Estimated by a model fitted to DFT

Q: What does ML-predicted HSE06 give for an As-for-N substitution complexed with a Hf-for-Ga substitution in hexagonal gallium nitride?
A: The pair binding energy (> 0 is attractive) for As_N⁰ + Hf_Ga¹⁺ ⇌ (As_N–Hf_Ga)¹⁺ is -0.17 eV.